Compound & Symmetry & Case & Theory & Remark & Formation energy E$_f$ of the defect with charge 0 for a Fermi level at the top of the valence band [eV] \\
\hline
P$_2$S$_7$ & P2$_1$/c, no. 14 & $\mathrm{O_{S}}$ defect, Δμ at the growth limit of lowest defect ΔH$_f$ & ML-r2SCAN+rVV10 with HSE06 band edges & further charges may be stable & 0.21 \\
MnP4 & Cc & O on P's site, in the growth that favours it most & ML-r2SCAN with HSE06 band edges & further charges may be stable & 2.71 \\
BeMg$_{15}$S$_{16}$ & I$\bar{4}$3m, no. 217 & $\mathrm{N_{S}}$ defect, Δμ at the growth limit of lowest defect ΔH$_f$ & ML-r2SCAN+rVV10 with HSE06 band edges & further charges may be stable & 2.73 \\
Ag$_5$Ba$_2$LaS$_6$ & C2/m, no. 12 & $\mathrm{Eu_{La}}$ defect, Δμ at the growth limit of lowest defect ΔH$_f$ & ML-r2SCAN with HSE06 band edges & further charges may be stable & 0.14 \\